Estimates, from a fitted model

Columns: ML-estimated band gap [eV]; ML-estimated Debye temperature [K]
CaBa4C4Cl1.92N8Br0.08, 4.57 273
KSb5Te8, 0.44 160
tetragonal Mg0.96AlCd0.04GaTe4 (I-4, no. 82), 2.03 202
Ca0.34Sr0.66Li2Ta2O7, 4.03 483
InSb1.9Ce0.1S4Cl, 1.77 211
tetragonal Ag0.92Cs0.08InSe2 (I-42d, no. 122), 1.31 165
Sm0.01La0.99CuSO, 3.13 333
N0.94C0.06, 6.68 164
CsCeCdS3, 2.67 192
InAs0.89Sb0.11, 0.29 239
In0.9Ga0.1P, 1.48 312
B3F5O9Sr7, 5.61 365
Ba3C0.15Ga0.85S4Br (Pnma), 3.45 218
Mn2P0.1As1.9O7, 3.79 428
BaFe0.1Zr0.9O3, 3.04 508
Zn0.4Mn0.6Ga2Se4, 2.45 237